Estimates, from a fitted model

# ML-estimated thermal conductivity κ [W/m·K]
K4Mn2HgSe4S 0.74
GaSb0.8S0.2 6.1
SrPtTeS6 [P312] 1.89
LaAg10Te4Cl5 0.238
InSiTe 5.8
Li0.43Ag0.57InSe2 [Pna21] 1.08
FeS6W2 18.5
KSeBi 6.3
Cs3PS3 [R3m] 0.53
NiSb3 21.3
Sc0.15Al0.85N 7.7
CoAsPt [Pnma] 6.9
Na2AlF5 3.46
NaIn2AgSe4 [I-42d] 1.01
SrSc2Co2O7 3.27
Mn6Pt16Si7 9.2
Sc0.53Yb1.47Si2O7 3.88
AgSbCr4S8 1.65
PCd 2.34
Ba2Nd6SnTe9Se4 0.55
LuAgS2 1.24
Sr3Si2O7 2.41
CoSbO 6.3
CaPdBi 16.9
KNbS6 1.43
ZrBe2P12 5.3
Mg0.113Mn1.017Sb 8.5
Bi0.79Sn0.21S 0.72
RbLi9Te5 2.08
NiGeO3 9.7
Na2ZrTeS6 1.17
ZrS1.48Se0.52 6.0